* B17H38N4O3 in P1: ML-r²SCAN+rVV10 predicted minimum direct band gap 4.37 eV
* monoclinic C15H13FB2S in P2_1, no. 4: ML-HSE predicted minimum direct band gap 3.29 eV
* triclinic Li7U7Tl7CuBr43 in P-1, no. 2: ML-r²SCAN+U predicted minimum direct band gap 1.13 eV
* ScZrF5 in P-1: ML-r²SCAN+U predicted minimum direct band gap 1.00 eV
* monoclinic Fr4AgIBr2 in P2/m, no. 10: ML-HSE predicted minimum direct band gap 2.64 eV
* SrZrW3O12 in P21212: ML-r²SCAN predicted minimum direct band gap 4.25 eV
* orthorhombic CaBi2SiO6 in P2_12_12_1, no. 19: ML-HSEsol predicted minimum direct band gap 4.34 eV
* Y2HgPtO6 in P21/c: ML-r²SCAN+U predicted minimum direct band gap 1.86 eV
* tetragonal Tl4CdV5O15Br in P4, no. 75: ML-r²SCAN predicted minimum direct band gap 2.14 eV
* Ca2HfNbO6 in C2/c: ML-HSE predicted minimum direct band gap 1.43 eV
* tetragonal CsRb2BeH5 in I4/mcm, no. 140: ML-r²SCAN predicted minimum direct band gap 3.52 eV
* rhombohedral Tl3YO3 in R-3, no. 148: ML-HSE predicted minimum direct band gap 2.30 eV
* tetragonal Zn12Sb3Se6Br2Cl in I-42m, no. 121: ML-r²SCAN predicted minimum direct band gap 1.23 eV
* trigonal Y2MoO6 in P312, no. 149: ML-HSE predicted minimum direct band gap 3.78 eV
* cubic Li6HgTe4 in Fd-3m, no. 227: ML-HSE predicted minimum direct band gap 1.72 eV
* NaAgSn2Cl6 in R3: ML-HSE predicted minimum direct band gap 4.31 eV
* K2Al2Sb2O9 in P-3c1: ML-HSE predicted minimum direct band gap 5.03 eV
* trigonal Ac2AsH2Cl in P-3m1, no. 164: ML-r²SCAN predicted minimum direct band gap 1.95 eV
* tetragonal Ag2Zn2SiO5 in I4/mcm, no. 140: ML-r²SCAN predicted minimum direct band gap 0.83 eV
* orthorhombic CaMo2O4 in Pbcm, no. 57: ML-r²SCANh predicted minimum direct band gap 2.68 eV
* K2SrCdH6 in Pbca: ML-r²SCAN predicted minimum direct band gap 3.31 eV
* triclinic C10H12BrSO4 in P-1, no. 2: ML-HSE predicted minimum direct band gap 4.10 eV
* Te4Mo7W7S24 in P1: ML-HSE predicted minimum direct band gap 1.33 eV
* RbU(BO3)2 in I-4m2: ML-HSE predicted minimum direct band gap 3.92 eV
* orthorhombic KSc2F7 in Cmmm, no. 65: ML-r²SCAN+rVV10 predicted minimum direct band gap 6.61 eV
* trigonal NbAg6AsO8 in P-3, no. 147: ML-r²SCAN predicted minimum direct band gap 0.77 eV
* triclinic Ba2Mg2GaF12 in P-1, no. 2: ML-HSE predicted minimum direct band gap 1.58 eV
* tetragonal CaMg23Zn8S32 in P-42m, no. 111: ML-HSE predicted minimum direct band gap 3.99 eV
* monoclinic Ca2CuAuSb2 in Pm, no. 6: ML-HSE predicted minimum direct band gap 0.33 eV
* Cs3K2Br5 in C2/m: ML-r²SCAN+rVV10 predicted minimum direct band gap 4.84 eV
* tetragonal CsLi2SbS4 in I-42m, no. 121: ML-HSE predicted minimum direct band gap 3.43 eV
* triclinic Ba2Ca2Mg2Te3O3 in P1, no. 1: ML-r²SCAN predicted minimum direct band gap 2.61 eV